ML-r2SCAN, from the Fermi surface gives Ca₄Al₂N (Cmmm, orthorhombic) a mean plasma frequency of 2.93 eV.